Estimates from a network trained on simulations for materials that may not exist (not calculations).

melt-quenched amorphous Te70Ge19Sb11 was studied in ML-HSE06 (remark: a learned potential made the glass), where its predicted band gap (tail states excluded) equals 1.20 eV.
melt-quenched amorphous Y2O3/Sc2O3-doped SiO2 (8.6 mol% Y2O3 and 6.3 mol% Sc2O3) was studied in ML-r²SCAN (remark: a learned potential made the glass), where its predicted band gap Eg including band-tail states equals 4.63 eV.
melt-quenched amorphous Te87As8Sb5 was studied in ML-r²SCAN+D3 (remark: a learned potential made the glass), where its predicted band gap (tail states excluded) equals 0.85 eV.
Within ML-r²SCAN+D3, amorphous Ge41Si15Sb8Te23S13 (remark: a learned potential made the glass) is found to have a predicted band gap (tail states excluded) of 1.17 eV.
melt-quenched amorphous Sb52Si33As15 was studied in ML-r²SCAN+D3 (remark: a learned potential made the glass), where its predicted band gap (tail states excluded) equals 1.17 eV.
Within ML-r²SCAN+D3, melt-quenched amorphous Se86Ge14 (remark: a learned potential made the glass) is found to have a predicted band gap (tail states excluded) of 1.72 eV.
melt-quenched amorphous Te67As16Sb10Si7 was studied in ML-HSE06 (remark: a learned potential made the glass), where its predicted band gap (tail states excluded) equals 1.31 eV.
Within ML-HSE06, amorphous Ge27Si4Te38Se31 (remark: a learned potential made the glass) is found to have a predicted band gap (tail states excluded) of 1.59 eV.